Neural-network predictions for known or invented materials (not calculations).

ML-r2SCAN gives Zr2MgPd4Al (P4/mmm) an ε_2^inter(1.5 eV) of 11.

ML-r2SCAN gives MnMo7C4 (Amm2) an ε_2^inter(1.5 eV) of 36.

ML-r2SCAN gives MgNi5N2 (Immm) an ε_2^inter(1.5 eV) of 16.

ML-r2SCAN gives BaAu2GeAl (I-4m2) an ε_2^inter(1.5 eV) of 23.

ML-r2SCAN gives V4Rh (Cc) an ε_2^inter(1.5 eV) of 44.

ML-r2SCAN predicts that AgMg4Zn8 (Pmm2) has an ε_2^inter(1.5 eV) of 43.

ML-r2SCAN gives V3NiC (P2_1/m) an ε_2^inter(1.5 eV) of 34.

ML-r2SCAN gives CrMn2Ge4 (Immm) an ε_2^inter(1.5 eV) of 25.

ML-r2SCAN gives GaNi2Ir3Ru2 (Pmmm) an ε_2^inter(1.5 eV) of 54.

ML-r2SCAN predicts that La3Mn2Si2 (Immm) has an ε_2^inter(1.5 eV) of 22.

ML-r²SCAN+rVV10 predicts that GeTeS (C2/m) has an ε_2^inter(1.5 eV) of 3.5.

ML-r2SCAN gives Hf2TaTi2AlW2 (Fm-3m) an ε_2^inter(1.5 eV) of 26.

ML-r2SCAN gives Zr4Co5Sn4 (P-43m) an ε_2^inter(1.5 eV) of 19.

ML-r2SCAN gives CrGa3Co2B7 (R3m) an ε_2^inter(1.5 eV) of 23.

ML-r2SCAN predicts that Lu3Sc10Si2Bi5C4 (P31m) has an ε_2^inter(1.5 eV) of 17.

ML-r2SCAN predicts that Zr6Zn5Sn (P3m1) has an ε_2^inter(1.5 eV) of 26.

ML-r2SCAN gives AgInRu2 (R3m) an ε_2^inter(1.5 eV) of 35.

ML-r2SCAN gives Sc4SnTeO2 (P2/m) an ε_2^inter(1.5 eV) of 14.

ML-r2SCAN gives Zr6ZnGa (P4/mmm) an ε_2^inter(1.5 eV) of 32.

ML-r2SCAN predicts that Y3RhPt2AlIn2 (Amm2) has an ε_2^inter(1.5 eV) of 16.

ML-r2SCAN predicts that AcMg2Cu (Cmcm) has an ε_2^inter(1.5 eV) of 33.

ML-r²SCAN+rVV10 gives Sr2LaYAs4 (P2) an ε_2^inter(1.5 eV) of 6.2.

ML-r2SCAN predicts that Mg2Sc3Cu4Ag6P3 (Pm) has an ε_2^inter(1.5 eV) of 19.

ML-r2SCAN predicts that Si2FeCu9 (P4/mmm) has an ε_2^inter(1.5 eV) of 27.